Values estimated by a neural network for possibly hypothetical materials:

Calculations on Ti3Pt on β-Ga2O3(100) with ML-r2SCAN with HSE06 band edges (remark: this method failed a lab check) yield an n-type barrier height of 0.08 eV. Calculations on a V2B3/InGaAs2(110) Schottky contact with ML-r2SCAN with HSE06 band edges (remark: this method failed a lab check) yield an n-type barrier height of -0.21 eV.